Estimates, from a fitted model

Columns: ML-estimated lattice constant c [Å]; ML-estimated volume per atom [Å³]
Ba₀.₈₄Sr₀.₁₆MoO₄ (I4₁/a, No. 88) | 13.1 16.30
InH₃Ge₃O₆ (P6₃, No. 173) | 7.0 13.82
Y₀.₆₃Er₀.₃₇PO₄ (I4₁/amd, No. 141) | 6.5 12.01
SrCrHF₆ (P-31c, No. 163) | 9.2 12.98
MgTaNO2 (I4/mcm) | 7.8 10.90
Zr₀.₈Ta₀.₂B₂ (P6/mmm, No. 191) | 5.1 9.92
ReBr₃ (trirhenium nonabromide) (R-3, No. 148) | 12.4 29.6
Sr₄PrMn₃O₁₂ (R-3m, No. 166) | 21.4 12.48
SrLaCuBO₅ (P4bm, No. 100) | 8.0 12.25
Ti6H4BrNO (I41/a) | 7.2 10.85
Gd₀.₉₉Dy₀.₀₁FeAsO (P4/nmm, No. 129) | 8.3 16.34
Sr₂Ni₂As₂O (I4/mmm, No. 139) | 13.6 19.36
TmIrB (P-62m, No. 189) | 4.25 15.14
LiOs₁₂ (P6/mmm, No. 191) | 4.53 13.95
HfRhCu (P-62m, No. 189) | 5.3 15.41
Sr₀.₅Ba₀.₅ClF (P4/nmm, No. 129) | 8.3 21.8
HfNiPb (P-62c, No. 190) | 7.7 19.27
Cs2Na0.75Li0.25ScCl6 (R-3m) | 17.7 28.8
LiCs3Mo2O8 (P63mc) | 9.9 20.5
La2C17 (R-3m) | 11.4 10.49
K₅Hg₂I₄Br₅ (I4/mcm, No. 140) | 12.3 37.8
Sr₃Ta₂O₈ (R-3m, No. 166) | 23.3 15.13
K₅As₁.₉Bi₀.₁Au (P6₃/mmc, No. 194) | 20.0 34.2
DyMnSi₄ (P6/mmm, No. 191) | 6.1 15.60
SmAgCdP₂ (P-3m1, No. 164) | 7.2 21.4
Gd2Fe6Ge3 (P-62m) | 4.69 15.51
Ti₂Al₀.₇₅Ga₀.₂₅C (P6₃/mmc, No. 194) | 16.8 13.79
Cs₆Ca₂BCl₁₇ (I4/m, No. 87) | 11.0 32.0